ordered Cd0.2Zn0.8Se (I-4m2), fluorine-on-selenium substitution, in the growth that favours it most / ML-r²SCAN with HSE06 band edges (remark: further charges may be stable) / defect formation energy ΔH_D,q (q = +1, E_F = E_V): -0.01 eV
GeSeS (P21/c), selenium antisite on the sulfur site, in the growth that favours it most / ML-r²SCAN+rVV10 with HSE06 band edges (remark: further charges may be stable) / defect formation energy ΔH_D,q (q = +1, E_F = E_V): -0.11 eV
Ti2Ni2AlP (I-42d), nickel vacancy, in the growth that favours it most / ML-r²SCAN with HSE06 band edges (remark: further charges may be stable) / defect formation energy ΔH_D,q (q = +1, E_F = E_V): 1.16 eV
HoAsO4 (I41/amd), N on O's site, in the growth that favours it most / ML-r²SCAN with HSE06 band edges (remark: further charges may be stable) / defect formation energy ΔH_D,q (q = +1, E_F = E_V): 2.01 eV